Crystal	Method	Remark	n-type SBH [eV]
CdTe(001) contacted by ScPt3	ML-r2SCAN with HSE06 band edges	this method failed a lab check	0.46
AlGaN2(10-10) contacted by CaAu5	ML-r2SCAN with HSE06 band edges	this method failed a lab check	1.90
Si(111) contacted by LaZn	ML-r2SCAN with HSE06 band edges	this method failed a lab check	0.31
SiGe(001) contacted by Fe2CuGe2	ML-r2SCAN with HSE06 band edges	this method failed a lab check	0.66